1. Ag2InBS4 (space group I-4), neutral S vacancy, S-rich: ML-r2SCAN formation energy 1.9 eV
2. (001) GePtSe surface (space group Cc), from the bulk band edges: ML-r2SCAN ionization energy 5.5 eV
3. film of cubic CoAl(110) on tetragonal Ba₂ZnN₂(001): ML-r2SCAN+rVV10 with HSE06 band edges (remark: this method failed a lab check) electron barrier 1.0 eV
4. GaPtScZr (space group F4̄3m), interchange of one Zr atom and one Pt atom, charge: 0: ML-r2SCAN energy to exchange two nearby atoms 1.8 eV
5. MnSnSc2O6 (space group C2/c): ML-r2SCAN+U shear modulus 59 GPa
6. cubic SrSe(100) on top of pyrochlore Gd₂Ti₂O₇(100): ML-r2SCAN+rVV10 (remark: this method failed a lab check) work of separation 0.8 J/m²
7. Er₂Pt contact to InAlAs₂(001): ML-r2SCAN with HSE06 band edges (remark: this method failed a lab check; 4f levels left out) electron barrier 0.2 eV
8. VSi2 on Cd2SeTe(110): ML-r2SCAN interface energy 1.6 J/m²
9. MoNi₄V (space group C2/m): ML-r2SCAN plasma frequency 4.1 eV
10. InPtY (space group Pnma), neutral Y vacancy, Y-rich: ML-r2SCAN formation energy 3.4 eV
11. largely disordered Al₃Y/amorphous HfSiO₄ interface: ML-r2SCAN (remark: a learned potential made the glass; this method failed a lab check) effective work function 3.7 eV
12. La₆Mg₂₃Ru (space group Pnma): ML-r2SCAN bulk modulus 38 GPa